Estimated by a model fitted to DFT

R3m GeTe(11-20) on I-42d CuBS2(101) was studied in surrogate r²SCAN+rVV10, where its ideal work of separation (W_sep) equals 0.98 J/m². Within surrogate r²SCAN+rVV10, WP₂(010) deposited on TiSi(001) is found to have an ideal work of separation (W_sep) of 1.79 J/m². Sr(111) deposited on SnO₂(110) (rutile structure) was studied in surrogate r²SCAN+rVV10 (remark: this method failed a lab check: a work of adhesion's change between two substrates), where its separation work equals 2.54 J/m². Within surrogate r²SCAN+rVV10, monoclinic MoTe₂(001) deposited on BaZnOS(110) (remark: this method failed a lab check: work of separation) is found to have an ideal work of separation (W_sep) of 0.52 J/m². Ni₃Sn₄(100) deposited on CaI₂(0001) was studied in surrogate r²SCAN+rVV10 (remark: this method failed a lab check: work of separation), where its ideal work of separation (W_sep) equals 0.51 J/m². Within surrogate r²SCAN+rVV10, P63/mmc Ti2GaN(10-11) on Pm-3m YbPd(110) is found to have an ideal work of separation (W_sep) of 2.24 J/m². P4/nmm LaOF(101) on Fm-3m HgF2(111) was studied in surrogate r²SCAN+rVV10, where its ideal work of separation (W_sep) equals 1.76 J/m². Within surrogate r²SCAN+rVV10, Cmcm YGe3(010) on Pnma Pt3Ge2(001) is found to have an ideal work of separation (W_sep) of 2.43 J/m².